Predictions of a model fitted to DFT for materials that may not exist (not simulated directly)

When ScPd3 on top of β-Ga2O3(010) is calculated with ML-r²SCAN, the γ_int is 0.16 J m⁻².

We ran ML-r²SCAN on Nd6K4P21Br3Cl4 (P2_1/m) and found that its E_f is -1.24 eV per atom.

When amorphous aluminum lanthanum oxynitride (La/(Al+La) = 0.43, N/(N+O) = 0.3) is calculated with ML-r²SCAN (remark: a learned potential made the glass), the predicted Eg including tail states is 2.80 eV.

When Al4Mg3C4S (P6_3/mmc) is calculated with ML-r²SCAN, over all directions, the average electron effective mass is 0.39 m_e.

We ran ML-r²SCAN on BaCu2Ga (P1) (remark: without LO-TO splitting) and found that its highest phonon wavenumber at q = 0 (without LO–TO splitting) is 233 cm⁻¹.

When orthorhombic Rb2ZnCl4(010) covered by rhombohedral RbLuO2(10-14) is calculated with ML-r²SCAN+rVV10 with HSE06 band edges, the valence band offset of RbLuO2 with respect to Rb2ZnCl4 is 2.65 eV.

When cubic Si(111) covered by rhombohedral BaSiF6(11-20) is calculated with ML-r²SCAN+rVV10 with HSE06 band edges, the valence band offset of BaSiF6 with respect to Si is -6.17 eV.

When C18H10Cr2O6 (P2_1/c) is calculated with ML-r²SCAN, the electronic part of the relative permittivity at the r²SCAN level is 3.34.

When tetragonal CaCrO4(100) covered by orthorhombic Si2CN4(100) is calculated with ML-r²SCAN+rVV10 with HSE06 band edges, the valence band offset of Si2CN4 with respect to CaCrO4 is 1.66 eV.

We ran ML-r²SCAN+U and HSE06 on the potassium chromium vanadium oxide KCrV2O7 (P2/c) and found that its optical dielectric constant is 4.23.

We ran ML-r²SCAN+rVV10 on the interface between Cr(110) and LiCl(110) (remark: this method failed a lab check) and found that its interfacial work of separation is 0.81 J m⁻².

When Mg3Gd4BaSb2As2 (Fm-3m) is calculated with ML-r²SCAN+rVV10, the modulus of rigidity (G) is 35.9 GPa.

We ran ML-r²SCAN on BaAu3 (Pmmm) and found that its bulk modulus B0 is 61 GPa.

We ran ML-r²SCAN on the (210) surface of NaGaSnO4 (P4122) and found that its surface formation energy is 1.20 J m⁻².

We ran ML-r²SCAN on the yttrium cobalt germanide Y2Co5Ge4 (Fmmm) and found that its bulk modulus B0 is 125 GPa.

We ran ML-r²SCAN+rVV10 on a-Ni0.13Ge0.08Si0.31Se0.48 (remark: a learned potential made the glass) and found that its E-modulus is 28.8 GPa.

When ordered Mg0.25Cd0.75Te (P-43m) is calculated with ML-r²SCAN, the E_f is -0.68 eV per atom.

We ran ML-r²SCAN+rVV10 with HSE06 band edges on Au(111) on Zr-ended CaZrO3(010) (orthorhombic perovskite structure) and found that its φBn is 2.96 eV.

When TlAuI4O12 (C2) is calculated with ML-r²SCAN, the hole effective mass is 6.7 m_e.

When AlCuOSe (P4/mmm) is calculated with ML-HSE, the predicted band gap Eg is 0.00 eV.

When an Os3Ti electrode on Al2O3, interfacial oxygen 7 nm⁻² is calculated with ML-r²SCAN (remark: a learned potential made the glass; this method failed a lab check), the EWF is 5.16 eV.

When the gallium molybdenum nitride GaMoN3 (R3c) (at 300 K) is calculated with ML-r²SCAN, the isotopically pure lattice thermal conductivity is 8.0 W m-1 K-1.

We ran ML-r²SCAN on Zr2SiAsPo2(001) surface (P-4m2) and found that its ΔE_N* (r2SCAN) is 1.63 eV.

When the single-layer MoS2/Pr0.9Hf0.1O1.55 interface is calculated with ML-r²SCAN with hybrid band edges (remark: a learned potential made the glass; this method failed a lab check; 4f levels left out), the conduction band offset (CBO, barrier for electrons) is 3.55 eV.

When the lanthanum cadmium rhodium oxide La2CdRhO6 (P2_1/c) is calculated with ML-HSE, the predicted band gap Eg is 1.64 eV.

When UZr4Zn5 (P4/mmm) is calculated with ML-r²SCAN, the E_f is -0.24 eV per atom.

We ran ML-r²SCAN with HSE06 band edges on the Cl_O defect in magnesium orthovanadate (Mg3V2O8) (R-3m) (remark: further charges may be stable) and found that its ε(1+/0) − Ev is 2.93 eV.

When a-Si0.49K0.28B0.23O1.47 is calculated with ML-r²SCAN with HSE06's shift (remark: a learned potential made the glass; this method failed a lab check), the predicted Eg (Tauc) is 6.50 eV.

When a-Hf0.65B0.26Si0.09O1.87 is calculated with ML-r²SCAN+rVV10 (remark: a learned potential made the glass), the energy of formation is -3.37 eV per atom.

When Ni5Sc3Th6Y2B2(101) surface (P4/mbm) is calculated with ML-r²SCAN, the workfunction is 3.11 eV.

When the Si/Nb2Ti2O9 interface is calculated with ML-r²SCAN with hybrid band edges (remark: a learned potential made the glass; this method failed a lab check), the conduction band offset (CBO, barrier for electrons) is 0.15 eV.

We ran ML-r²SCAN with HSE06's shift on a-Ge0.47B0.1Te0.17S0.26 (remark: a learned potential made the glass; this method failed a lab check) and found that its predicted Eg (Tauc) is 0.65 eV.